Machine-learning estimates for real and hypothetical materials (not calculations):

We ran ML-DFT-r2SCAN on GdO4RaY [Pnma, orthorhombic] (remark: without LO-TO splitting) and found that its highest-frequency Γ mode without LO–TO splitting is 591 cm⁻¹.
When a Mg2S8Ti3(110) slab [P2_13, cubic] is calculated with ML-r2SCAN+rVV10, the ionization energy is 6.50 eV.
We ran ML-DFT-r2SCAN on amorphous Sc0.5Si0.5O0.912N0.559 (remark: a learned potential made the glass) and found that its predicted band gap E_g including band-tail states is 3.05 eV.
When antisite silicon on the zinc sublattice in CaO6Si2Zn [C2/c, monoclinic] (in the growth regime where the defect forms most readily) is calculated with ML-r2SCAN with HSE06 band edges (remark: further charges may be stable), the formation energy ΔE_f with the Fermi level at the center of the bandgap is 1.02 eV.
We ran ML-r2SCAN+rVV10 on amorphous 52.2Ta2O5·21.7Y2O3·26.1WO3 (remark: a learned potential made the glass) and found that its energy of formation is -3.09 eV per atom.
When an ISbTe2Zn4(001) slab [I-42m, tetragonal] (from the bulk band edges) is calculated with ML-r2SCAN+rVV10, the ionization energy is 5.23 eV.
We ran ML-DFT-r2SCAN on AsSi3 [Cmcm, orthorhombic] and found that its bulk modulus B_0 is 55 GPa.
When AuBaCaSi3 [Fmmm, orthorhombic] is calculated with ML-DFT-r2SCAN, the formation energy per atom is -0.66 eV per atom.
When Rh in Cu at 600 K is calculated with ML-DFT-r2SCAN, the grain boundary segregation free energy is -0.13 eV.
When the (100) surface of CuCo2O4 [Fd-3m] is calculated with ML-RPBE, the RPBE-calculated adsorption energy E_ads for CO is -0.98 eV.
We ran ML-HSE06 + spin-orbit coupling on the Si/Si interface on Ge(110) (remark: this method failed a lab check) and found that its CBO (second layer − the first layer) is 0.00 eV.
When the MgTiO3(0001)/Ni(001) interface is calculated with ML-r2SCAN+rVV10 with HSE06 band edges, the Schottky barrier height for electrons is 1.66 eV.
We ran an ML model of a learned potential on amorphous As61Se13S26 and found that its dens. is 3.79 g cm⁻³.
We ran ML-DFT-r2SCAN on InGaP2(110) with an IrO2 overlayer and found that its interface energy per unit area is -2.72 J m-2.
We ran ML-DFT-HSE06 on the (10-11) surface of K5AuAs2 [P63/mmc] (from the bulk band edges) and found that its ionization energy is 2.15 eV.
When orthorhombic InGaAs2(110) [wurtzite (10-10)] grown on hexagonal In2Se3(10-10) is calculated with ML-r2SCAN+rVV10 (remark: this method failed a lab check), the work of separation is 0.65 J m-2.
When a F5PdV(110) slab [P4_2/mnm, tetragonal] (from the bulk band edges) is calculated with ML-DFT-HSE06, the ionization energy is 8.12 eV.
When RhTe4Th4 [P4/mcc, tetragonal] is calculated with ML-DFT-r2SCAN, the formation energy per atom is -1.22 eV per atom.
When Al3Cu2PdY3 [P-62m, hexagonal] is calculated with ML-DFT-r2SCAN, the formation energy per atom is -0.60 eV per atom.
We ran ML-r2SCAN+rVV10 on a BaRb2(10-12) slab [P6_3/mmc, hexagonal] and found that its workfunction is 2.19 eV.
We ran ML-DFT-r2SCAN on a solid solution of chromium in titanium at a temperature of 650 K and found that its grain boundary segregation free energy is -0.19 eV.
We ran ML-HSE06 + spin-orbit coupling on the InP/In0.125Al0.125Ga0.75As0.5Sb0.5 interface on ZnTe(110) (remark: this method failed a lab check) and found that its CBO (second layer − the first layer) is 0.19 eV.
We ran ML-DFT-r2SCAN on arsenic(V) fluoride [I4/m, tetragonal] (remark: without LO-TO splitting) and found that its highest-frequency Γ mode without LO–TO splitting is 780 cm⁻¹.
When FeInO3 [P6_3/mmc, hexagonal] is calculated with ML-r2SCAN, quasi-harmonic to first order, the mean linear thermal expansion coefficient at 300 K from r2SCAN is 5.9 10⁻⁶/K.
When Nb2O8ZnZr [P2/c, monoclinic] is calculated with ML-DFT-r2SCAN, the ε_inf is 5.11.
When the ML GaTe/Cd(10-10) interface is calculated with ML-r2SCAN+rVV10, the work per unit area to rigidly separate the interface is 0.32 J m-2.
When NdVO4 [C2/c] is calculated with ML-DFT-r2SCAN, the average linear thermal expansivity at T = 300 K is 9.3 10⁻⁶/K.
We ran ML-DFT-r2SCAN on BaLa17 [P4/nmm, tetragonal] and found that its elastic shear modulus is 13.8 GPa.
When a nitrogen atom occupying an oxygen lattice site in BO2SeY [Cmc2_1, orthorhombic] (in the growth regime where the defect forms most readily) is calculated with ML-r2SCAN with HSE06 band edges (remark: further charges may be stable), the formation energy ΔE_f with the Fermi level at the center of the bandgap is 0.68 eV.
We ran ML-HSE06 + spin-orbit coupling on the AlN/In0.125Al0.5Ga0.375N interface on GaN(0001) (remark: this method failed a lab check) and found that its CBO (second layer − the first layer) is -1.22 eV.
When amorphous S77Nb23 oxynitride with 35% N is calculated with ML-DFT-r2SCAN (remark: a learned potential made the glass), the predicted band gap E_g including band-tail states is 1.90 eV.
We ran ML-r2SCAN with hybrid band edges on the Ti0.7B0.3O1.85/GaN insulator-semiconductor interface (remark: a learned potential made the glass; this method failed a lab check) and found that its electron barrier height is 0.98 eV.